Properties predicted by machine learning for real and hypothetical materials (not first-principles results).

ML-r²SCAN run on AlN(0001̄)/LaOs₂ interface finished: interfacial energy = 1.42 J m-2